At the ML-r2SCAN with hybrid band edges level, a-HoPO4 on GaN (remark: a learned potential made the glass; this method failed a lab check; 4f levels left out) shows a conduction band lineup (HoPO4 measured from GaN) of 3.52 eV.

According to ML-r2SCAN with hybrid band edges, a-Al0.7Ho0.3O1.5 on InGaAs2 (remark: a learned potential made the glass; this method failed a lab check; 4f levels left out) has a conduction band lineup (Al0.7Ho0.3O1.5 measured from InGaAs2) of 2.98 eV.

At the ML-r2SCAN with hybrid band edges level, a-Mg0.8Y0.2O1.1 on GaN (remark: a learned potential made the glass; this method failed a lab check) shows a conduction band lineup (Mg0.8Y0.2O1.1 measured from GaN) of 1.01 eV.

According to ML-r2SCAN with hybrid band edges, a-Zn0.6Y0.4O1.2 on InP (remark: a learned potential made the glass; this method failed a lab check) has a conduction band lineup (Zn0.6Y0.4O1.2 measured from InP) of 1.07 eV.

At the ML-r2SCAN with hybrid band edges level, a-Y0.8Nb0.2O1.7 on InP (remark: a learned potential made the glass; this method failed a lab check) shows a conduction band lineup (Y0.8Nb0.2O1.7 measured from InP) of 2.16 eV.

At the ML-r2SCAN with hybrid band edges level, a-ZrO1.45N0.36 on Si (remark: a learned potential made the glass; this method failed a lab check) shows a conduction band lineup (Zr1O1.45N0.36 measured from Si) of 0.76 eV.

According to ML-r2SCAN with hybrid band edges, a-Al0.8Zn0.2O1.8 on GaN (remark: a learned potential made the glass; this method failed a lab check) has a conduction band lineup (Al0.8Zn0.2O1.8 measured from GaN) of 2.19 eV.

At the ML-r2SCAN with hybrid band edges level, a-Mg0.7Sc0.3O1.15 on monolayer MoSe2 (remark: a learned potential made the glass; this method failed a lab check) shows a conduction band lineup (Mg0.7Sc0.3O1.15 measured from MoSe2) of 2.77 eV.

According to ML-r2SCAN with hybrid band edges, a-La0.7B0.3O1.29N0.14 on 4H-SiC (remark: a learned potential made the glass; this method failed a lab check) has a conduction band lineup (La0.7B0.3O1.29N0.14 measured from 4H-SiC) of 0.62 eV.

At the ML-r2SCAN with hybrid band edges level, a-Ta0.7Mg0.3O2.05 on 4H-SiC (remark: a learned potential made the glass; this method failed a lab check) shows a conduction band lineup (Ta0.7Mg0.3O2.05 measured from 4H-SiC) of 0.47 eV.

At the ML-r2SCAN with hybrid band edges level, amorphous Sc0.7Zr0.3O1N0.43 on monolayer WSe2 (remark: a learned potential made the glass; this method failed a lab check) shows a conduction band lineup (Sc0.7Zr0.3O1N0.43 measured from WSe2) of 1.54 eV.

At the ML-r2SCAN with hybrid band edges level, a-Zr2Tm2O7 on GaN (remark: a learned potential made the glass; this method failed a lab check; 4f levels left out) shows a conduction band lineup (Zr2Tm2O7 measured from GaN) of 1.50 eV.

At the ML-r2SCAN with hybrid band edges level, amorphous Nb0.5Lu0.5O1.22N0.52 on GaN (remark: a learned potential made the glass; this method failed a lab check) shows a conduction band lineup (Nb0.5Lu0.5O1.22N0.52 measured from GaN) of 0.44 eV.

According to ML-r2SCAN with hybrid band edges, a-Hf0.6Y0.4O1.8 on InAs (remark: a learned potential made the glass; this method failed a lab check) has a conduction band lineup (Hf0.6Y0.4O1.8 measured from InAs) of 3.40 eV.

According to ML-r2SCAN with hybrid band edges, a-Nb0.6Y0.4O1.8N0.2 on GaN (remark: a learned potential made the glass; this method failed a lab check) has a conduction band lineup (Nb0.6Y0.4O1.8N0.2 measured from GaN) of 0.79 eV.

At the ML-r2SCAN with hybrid band edges level, a-Al0.9Pr0.1O1.5 on monolayer WS2 (remark: a learned potential made the glass; this method failed a lab check; 4f levels left out) shows a conduction band lineup (Al0.9Pr0.1O1.5 measured from WS2) of 2.11 eV.

According to ML-r2SCAN with hybrid band edges, amorphous Ga0.6Al0.4O1.5 on Si (remark: a learned potential made the glass; this method failed a lab check) has a conduction band lineup (Ga0.6Al0.4O1.5 measured from Si) of 0.01 eV.

At the ML-r2SCAN with hybrid band edges level, amorphous Si0.7Be0.3O1.7 on 4H-SiC (remark: a learned potential made the glass; this method failed a lab check) shows a conduction band lineup (Si0.7Be0.3O1.7 measured from 4H-SiC) of 2.80 eV.

According to ML-r2SCAN with hybrid band edges, amorphous Al0.7Ba0.3O0.82N0.35 on monolayer WS2 (remark: a learned potential made the glass; this method failed a lab check) has a conduction band lineup (Al0.7Ba0.3O0.82N0.35 measured from WS2) of 2.36 eV.

According to ML-r2SCAN with hybrid band edges, a-Si0.6Al0.4O1.1N0.47 on InGaAs2 (remark: a learned potential made the glass; this method failed a lab check) has a conduction band lineup (Si0.6Al0.4O1.1N0.47 measured from InGaAs2) of 3.70 eV.

At the ML-r2SCAN with hybrid band edges level, a-ZnO on 4H-SiC (remark: a learned potential made the glass; this method failed a lab check) shows a conduction band lineup (ZnO measured from 4H-SiC) of -1.85 eV.

At the ML-r2SCAN with hybrid band edges level, a-Ba0.9Zr0.1O1.1 on GaN (remark: a learned potential made the glass; this method failed a lab check) shows a conduction band lineup (Ba0.9Zr0.1O1.1 measured from GaN) of 0.91 eV.

According to ML-r2SCAN with hybrid band edges, a-ZrO2 on In2AsP (remark: a learned potential made the glass; this method failed a lab check) has a conduction band lineup (ZrO2 measured from In2AsP) of 2.44 eV.

At the ML-r2SCAN with hybrid band edges level, a-La0.6Sc0.4O1.5 on monolayer MoTe2 (remark: a learned potential made the glass; this method failed a lab check) shows a conduction band lineup (La0.6Sc0.4O1.5 measured from MoTe2) of 3.09 eV.